Throughout this document, values are a machine-learned model's estimates of what the named functional would produce, not calculations or measurements. Some random noise has been added.

For a system consisting of the complex formed by an interstitial O atom and Sn at a substitutional site (O_i–Sn_Ge) in α-germanium, the ML-estimated hybrid DFT (HSE06) binding energy Eb for neutral defects (isolated defects minus complex) is 0.1 eV.
Here the binding energy Eb for neutral pair from neutral constituents (positive if bound) for the magnesium-zinc pair (Mg_Si–Zn_i) in zinc-blende Si0.5Ge0.5 (ordered arrangement of the alloy atoms) is given by ML-estimated hybrid DFT (HSE06) as about 1.8 eV.
The value we adopt for the ML-estimated hybrid DFT (HSE06) total binding energy (energy released on assembling the neutral cluster from isolated neutral defects) of the MgAs3V cluster in diamond cubic Si is about 7.5 eV.
Property: trap binding energy (last interstitial only, all species neutral, positive if trapped); system: an extra Ru atom between lattice sites added to the dopant-decorated vacancy In3V in Ge; ML-estimated hybrid DFT (HSE06) value: 2.1 eV.
Q: What is the ML-estimated hybrid DFT (HSE06) Eb for neutral defects (energy released on pairing) for the Te_Si–Moᵢ center in diamond cubic elemental silicon (Fd3̄m)? A: 0.7 eV.
For reference, the ML-estimated hybrid DFT (HSE06) total binding energy (energy released on assembling the neutral cluster from isolated neutral defects) for a complex of one vacancy and two Mg and two B on adjoining lattice sites in diamond cubic Si (Fd-3m) is 4.4 eV.
The complex binding energy (positive = bound) for neutral defects for a Li–Pt defect pair (Li<sub>Ge</sub>–Pt<sub>i</sub>) in α-germanium, according to ML-estimated hybrid DFT (HSE06), is 3.4 eV.
System: Cr on Ge's site next to interstitial W in diamond-cubic Ge (Fd-3m); functional: ML-estimated hybrid DFT (HSE06); E_bind (isolated defects minus complex) for neutral pair from neutral constituents: 2.88 eV.
Next is a single Pd interstitial bound to a cluster of two Mg substituted next to a vacancy in Ge, where ML-estimated hybrid DFT (HSE06) puts the trapping energy (energy released when the neutral cluster binds one more neutral interstitial) at 1.9 eV.
